Surrogate-model predictions

Na(110) deposited on Li3PO4(010) (lithiophosphate structure) | surrogate r²SCAN+rVV10 (remark: this method failed a lab check: a work of adhesion's change between two substrates) | interfacial cleavage energy: 0.37 J m⁻²
P4/mmm CuAu(001) on F-43m ScNiSb(110) | surrogate r²SCAN+rVV10 (remark: this method failed a lab check: work of separation) | work of separation (WoS): 2.51 J m⁻²
cubic YAg(111) on an orthorhombic Cu3Ge(100) substrate | surrogate r²SCAN+rVV10 | work of separation (WoS): 2.36 J m⁻²
orthorhombic Hf3AlN(001) on a tetragonal Zr3GeO8(101) substrate | surrogate r²SCAN+rVV10 (remark: this method failed a lab check: work of separation) | work of separation (WoS): 2.71 J m⁻²
orthorhombic YSi(001) on a rhombohedral Bi4Se3(0001) substrate | surrogate r²SCAN+rVV10 | work of separation (WoS): 1.03 J m⁻²
hexagonal VB2(10-12) on a cubic Fe(110) substrate | surrogate r²SCAN+rVV10 | work of separation (WoS): 4.48 J m⁻²
cubic TmTl(100) on a hexagonal BaAg5(11-21) substrate | surrogate r²SCAN+rVV10 | work of separation (WoS): 2.11 J m⁻²
rhombohedral KTbS2(0001) on a trigonal ThCu2P2(10-11) substrate | surrogate r²SCAN+rVV10 | work of separation (WoS): 0.53 J m⁻²